Estimates for ideal, clean interfaces

At the ML-predicted r2SCAN+rVV10 level, Mo2N (101)/Ti3AlN (110) shows a work of separation of 5.05 J/m². At the ML-predicted r2SCAN+rVV10 level, R-3m TlBiS2(0001) on I-42d CuInSe2(110) shows a work of separation of 0.23 J/m².